K5CoO2Te [P4/mmm] was studied in ML-r²SCAN+rVV10, where its effective mass of holes equals 29.0 m₀.
Within ML-r2SCAN meta-GGA, Sc15Ta8Nb16Zn3In6 [Cmc21] is found to have a bulk modulus B of 110 GPa.
amorphous Zr79B12Ti9 oxide was studied in ML-r²SCAN+rVV10 (remark: a learned potential made the glass), where its material density equals 5.09 g/cc.
LuYScSbO7 [Imma] was studied in ML-r2SCAN meta-GGA (remark: without LO-TO splitting), where its highest-frequency Γ mode without LO–TO splitting equals 785 cm^-1.
Within an ML model of a dielectric-dependent hybrid with spin–orbit coupling, Ba0.5Ca0.5ZrO3/LaYO3 on La0.5Bi0.5In0.5Y0.5O3(001) (remark: this method failed a lab check) is found to have a valence band offset Ev(Ba0.5Ca0.5ZrO3) − Ev(LaYO3) of -0.40 eV.
Within ML-r2SCAN meta-GGA, ordered Hf0.25Ti0.75As [P3m1] is found to have an ωp of 2.50 eV.
Ba2GaIrO6 [Fm-3m] was studied in ML-DFT (PBEsol), where its electron-phonon resistivity at 300 K equals 90 μΩ-cm.
Within ML-r2SCAN meta-GGA, CrAu14Tl [Amm2] is found to have a formation enthalpy of 0.01 eV atom⁻¹.
TlCu22Sb8Te28Se3 [P21/m] was studied in ML-r²SCAN+rVV10, where its ωp equals 1.47 eV.
HgBeS2 [Pna21] was studied in ML-r2SCAN meta-GGA, where its ε(0) equals 13.2.
a film of Nb2O5 (100) on MgB9N (0001) was studied in ML-r²SCAN+rVV10 with HSE06 band edges, where its valence band offset Ev(Nb2O5) − Ev(MgB9N) equals -2.75 eV.
Within ML-r²SCAN with HSE06's shift, amorphous Hf46La45Sr9 oxide (remark: a learned potential made the glass; this method failed a lab check) is found to have an estimated optical band gap Eg from the Tauc plot of 5.37 eV.
A fluorine substitutional on calcium (F_Ca) in Ba2Ca(BO3)2 [C2/m] was studied in ML-DD-RSH-CAM (remark: further charges may be stable), where its (0/-) level relative to the valence band maximum equals 2.52 eV.
Tl(0001) on Sr2TiO4(001) (K2NiF4 structure) was studied in ML-r²SCAN+rVV10 with HSE06 band edges, where its n-type Schottky barrier height equals 0.93 eV.
Within ML-r2SCAN meta-GGA, Ti3NbGa4 [P-3] is found to have a modulus of rigidity (G) of 67 GPa.
Within ML-r2SCAN meta-GGA, amorphous Fe72Li22Ti6 alloy (remark: a learned potential made the glass; the modulus is about 15% above a fully relaxed glass's) is found to have an E of 96 GPa.
Within ML-r²SCAN+rVV10 with HSE06 band edges, a film of cubic La2O3 (110) on Zr3GeO8 (001) is found to have a valence band offset Ev(La2O3) − Ev(Zr3GeO8) of 0.93 eV.
Within ML-r²SCAN+rVV10, Hg3GeTe2F6 [P-3m1] is found to have a me* of 0.53 m₀.
a-HfO2-Y2O3-WO3 (molar ratio 78.5:10.5:11) was studied in ML-r2SCAN meta-GGA (remark: a learned potential made the glass), where its zero-frequency dielectric constant equals 18.4.
the ScCo2Zn(210) surface [Fm-3m] was studied in ML-r2SCAN meta-GGA, where its work function equals 3.66 eV.
Sc3Zn3Ag2Ge6Au5 [I4/mmm] was studied in ML-r2SCAN meta-GGA, where its ωp equals 3.63 eV.
Within ML-r²SCAN+rVV10 on a learned potential's paths, diffusion of interstitial tellurium in TlTe2O6 [Fd-3m] (path: the easiest) is found to have a diffusion energy barrier of 1.08 eV.
Ti2Ru3Ga [P-3m1] was studied in ML-r2SCAN meta-GGA, where its formation enthalpy equals -0.74 eV atom⁻¹.
Within ML-r²SCAN+U, the RaFeMoSb2(PO4)6(10-11) surface [R3] is found to have a γ_surf of 0.78 J/m2.